Predictions of a model fitted to DFT for real and hypothetical materials (not first-principles results):

Within ML-r²SCAN, Ag6 In1 in R-3, #148 is found to have an interband ε2 (5 eV) of 3.54. Within ML-r²SCAN, Ca3 Ir4 Zr1 in P4/mmm, #123 is found to have an interband ε2 (5 eV) of 9.8. Al1 Pt6 Zn1 in R3m, #160 was studied in ML-r²SCAN, where its interband ε2 (5 eV) equals 6.01. Within ML-r²SCAN, Ag1 Ba4 Ir1 in P2₁/m, #11 is found to have an interband ε2 (5 eV) of 2.93.